Predictions of a model fitted to DFT for possibly hypothetical materials

Calculations on a neutral Co vacancy in YCoSb (Pnma) (Co-rich) with ML-r²SCAN yield a change of net moment of 1.72 μB.
Calculations on a neutral zinc-site vacancy in orthorhombic Zn3Mo2O7 (No. 36) (Zn-rich chemical potentials) with ML-r²SCAN yield a change of net moment of 0.16 μB.
With ML-r2SCAN+rVV10, we obtain for a neutral sulfur-site vacancy in tetragonal Sc9Te4C3S2 (No. 92) (S-rich chemical potentials) a change of net moment of 0.01 μB.
Calculations on a neutral beryllium-site vacancy in rhombohedral KBe2(BO3)H2 (No. 167) (Be-rich chemical potentials) with ML-r²SCAN yield a change of net moment of 1.47 μB.
Calculations on a neutral S vacancy in Sr5In4Te4S7 (Imm2) (S-rich) with ML-r2SCAN+rVV10 yield a change of net moment of 0.00 μB.
Calculations on a neutral tungsten-site vacancy in hexagonal W4Fe3 (No. 191) (W-rich chemical potentials) with ML-r²SCAN yield a change of net moment of 0.04 μB.
With ML-r²SCAN, we obtain for a neutral V vacancy in Pd2MnV (Fm-3m) (V-rich) a change of net moment of 2.79 μB.
Calculations on a neutral phosphorus-site vacancy in trigonal SrLaPt2P2 (No. 164) (P-rich chemical potentials) with ML-r²SCAN yield a change of net moment of 0.00 μB.